A fitted model's guesses for real and hypothetical materials

Formula & Symmetry & Case & Theory & Remark & Result \\
\hline
Hf5Ga3 on diamond(111) & - & - & ML-r2SCAN with HSE06 band edges & this method failed a lab check & n-SBH 4.1 eV \\
Li2BrF4(111) surface & C2/c & - & ML-r2SCAN meta-GGA & - & surface energy per unit area 0.2 J m-2 \\
Ti4Nb4Al & Fmmm & (133) surface & ML-r2SCAN meta-GGA & - & surface energy per unit area 2.1 J m-2 \\
Mg2CdTe3 & Imm2 & (100) surface & ML-r2SCAN+rVV10 & - & surface energy per unit area 0.4 J m-2 \\
Ti2RhIrAs2 & Pm & - & ML-r2SCAN meta-GGA & - & electron effective mass 1.1 m0 \\
hafnium contact on germanium(001) & - & - & ML-r2SCAN with HSE06 band edges & this method failed a lab check & n-SBH 0.4 eV \\
In & I4/mmm & dilute Al solute & ML-r2SCAN meta-GGA & - & impurity solution energy relative to its pure element 0.6 eV \\
melt-quenched amorphous La0.59Al0.3Hf0.11O1.25N0.2 & - & - & ML-r2SCAN with HSE06's shift & a learned potential made the glass; this method failed a lab check & predicted Tauc optical gap 4.0 eV \\